Learned estimates of DFT results for known or invented materials.

| Crystal | Method | Remark | Predicted E_Tauc [eV] |
|---|---|---|---|
| a-AsSbSe (atomic ratio As:Sb:Se = 17:17:66) | ML-r²SCAN with HSE06's shift | a learned potential made the glass; this method failed a lab check | 1.39 |
| GaAgNb amorphous alloy (atomic ratio Ga:Ag:Nb = 42:29:29) | ML-r²SCAN with HSE06's shift | a learned potential made the glass; this method failed a lab check | 2.13 |
| a-La₁₄.₂B₉.₃Zr₈.₂Si₅.₆O₆₂.₈ | ML-r²SCAN with HSE06's shift | a learned potential made the glass; this method failed a lab check | 5.65 |
| amorphous Si75Ta16B9 oxynitride with 65% N | ML-r²SCAN with HSE06's shift | a learned potential made the glass; this method failed a lab check | 3.60 |
| a-Si₁₇Hf₁₃.₃Zr₃O₆₆.₇ | ML-r²SCAN with HSE06's shift | a learned potential made the glass; this method failed a lab check | 5.82 |
| a-P₁₇.₈Al₁₅.₁O₆₇.₁ | ML-r²SCAN with HSE06's shift | a learned potential made the glass; this method failed a lab check | 7.16 |
| a-Si₁₄.₈Al₉.₃La₆.₇B₆.₃O₆₃ | ML-r²SCAN with HSE06's shift | a learned potential made the glass; this method failed a lab check | 6.60 |
| amorphous Ta40Al34Hf26 oxide | ML-r²SCAN with HSE06's shift | a learned potential made the glass; this method failed a lab check | 4.93 |
| a-GePSe (atomic ratio Ge:P:Se = 92:3:5) | ML-r²SCAN with HSE06's shift | a learned potential made the glass; this method failed a lab check | 0.43 |
| a-GeSe (atomic ratio Ge:Se = 67:33) | ML-r²SCAN with HSE06's shift | a learned potential made the glass; this method failed a lab check | 0.51 |
| amorphous Ge28Sb30Se19Te23 | ML-r²SCAN with HSE06's shift | a learned potential made the glass; this method failed a lab check | 0.46 |
| a-Si₂₃.₄B₈.₆Al₄.₃Sr₂.₇O₄₅.₁N₁₅.₉ | ML-r²SCAN with HSE06's shift | a learned potential made the glass; this method failed a lab check | 5.61 |
| amorphous Ge47Y27Al26 oxide | ML-r²SCAN with HSE06's shift | a learned potential made the glass; this method failed a lab check | 4.86 |
| a-Ta₂₄.₇P₆.₂O₅₃.₃N₁₅.₉ | ML-r²SCAN with HSE06's shift | a learned potential made the glass; this method failed a lab check | 3.72 |
| a-Al₃₄.₁Si₉.₆O₂₈.₁N₂₈.₁ | ML-r²SCAN with HSE06's shift | a learned potential made the glass; this method failed a lab check | 4.59 |
| a-Ti₂₁.₂Ba₉.₉Ge₃.₃Si₂.₂O₆₃.₄ | ML-r²SCAN with HSE06's shift | a learned potential made the glass; this method failed a lab check | 4.40 |
| a-Si₃₁.₁Ca₅.₅Al₂.₈O₃₈.₂N₂₂.₄ | ML-r²SCAN with HSE06's shift | a learned potential made the glass; this method failed a lab check | 5.38 |
| a-GeAsSe (atomic ratio Ge:As:Se = 52:8:40) | ML-r²SCAN with HSE06's shift | a learned potential made the glass; this method failed a lab check | 0.65 |
| a-GeSbSe (atomic ratio Ge:Sb:Se = 10:11:79) | ML-r²SCAN with HSE06's shift | a learned potential made the glass; this method failed a lab check | 1.48 |
| a-GeSe (atomic ratio Ge:Se = 3:97) | ML-r²SCAN with HSE06's shift | a learned potential made the glass; this method failed a lab check | 1.50 |
| a-Ge₂₈.₉Sc₁₁.₃O₂₉.₉N₂₉.₉ | ML-r²SCAN with HSE06's shift | a learned potential made the glass; this method failed a lab check | 3.56 |
| a-Si₂₅.₆Al₆.₇Sr₃.₂O₆₄.₅ | ML-r²SCAN with HSE06's shift | a learned potential made the glass; this method failed a lab check | 6.84 |
| a-Zr₂₈.₄Hf₇.₁O₅₁.₆N₁₂.₉ | ML-r²SCAN with HSE06's shift | a learned potential made the glass; this method failed a lab check | 3.66 |
| a-CuSbTeSe (atomic ratio Cu:Sb:Te:Se = 14:18:33:35) | ML-r²SCAN with HSE06's shift | a learned potential made the glass; this method failed a lab check | 0.78 |